BaNiCuSi (P63mc), (10-10) surface
functional: ML-r²SCAN
E$_{surf}$: 1.08 J m⁻²

Ag (111) coating on MoB$_2$ (01$\bar{1}$2)
functional: ML-r²SCAN+rVV10
remark: this method failed a lab check
interface separation energy: 2.41 J m⁻²

V$_{12}$NbGa$_3$ (Pmmm)
functional: ML-r²SCAN
intraband plasma frequency: 2.10 eV

HgZn$_2$Te$_3$ (Cc), (20$\bar{1}$)-oriented surface
functional: ML-r²SCAN+rVV10
valence band maximum below the vacuum level: 5.30 eV

Bi$_8$TeSe$_7$Cl$_8$ (P$\bar{1}$)
functional: ML-HSE
electronic contribution to the dielectric constant: 8.00

Ba$_3$SnGe$_3$Se (I$\bar{4}$m2), (001)-oriented surface, from the bulk band edges
functional: ML-r²SCAN
valence band maximum below the vacuum level: 3.12 eV

Ru2B3 on ZnO(000-1)
functional: ML-r²SCAN
interfacial energy σ: 0.33 J m⁻²

Ag$_2$CdSiTeSe$_3$ (Cm), point defect In$_\text{Cd}$
functional: ML-DD-RSH-CAM
remark: further charges may be stable
(+/0) CTL above the VBM: 1.35 eV